Surrogate-model predictions

crystal  functional  remark  work per unit area to separate the interface into two free surfaces [J/m2]
P-421c Pd4S(110) on R-3m LiCoO2(0001)  estimated r2SCAN+rVV10  this method failed a lab check: work of separation  1.32
tetragonal Gd$_{2}$BiO$_{2}$(001)/cubic Ba$_{2}$MgWO$_{6}$(100) interface  estimated r2SCAN+rVV10  this method failed a lab check: work of separation  2.77
cubic MgCu$_{2}$(111)/tetragonal WSi$_{2}$(101) interface  estimated r2SCAN+rVV10  -  3.32
Fm-3m NdTe(100) on Pmmn Cu3Sn(021)  estimated r2SCAN+rVV10  -  1.35
rhombohedral PtCoO$_{2}$(01$\bar{1}$2)/tetragonal Cu$_{2}$ZnGeSe$_{4}$(101) interface  estimated r2SCAN+rVV10  this method failed a lab check: work of separation  1.33
cubic HoRh(110)/cubic TmIn$_{3}$(100) interface  estimated r2SCAN+rVV10  -  2.42
R-3m KYS2(0001) on I-42d AgInS2(110)  estimated r2SCAN+rVV10  -  0.3
cubic YZn(111)/cubic LuRh$_{2}$(111) interface  estimated r2SCAN+rVV10  -  4.59
rhombohedral NaTlO$_{2}$(10$\bar{1}$4)/rhombohedral AgScO$_{2}$(01$\bar{1}$2) interface  estimated r2SCAN+rVV10  -  1.33
cubic Rb$_{2}$Te(111)/orthorhombic InGaN$_{2}$(100) [wurtzite (11-20)] interface  estimated r2SCAN+rVV10  -  0.5
P63/mmc Zn(0001) on P63/mmc Dy(0001)  estimated r2SCAN+rVV10  -  2.16
cubic K(100)/hexagonal NbN(10$\bar{1}$0) interface  estimated r2SCAN+rVV10  -  1.2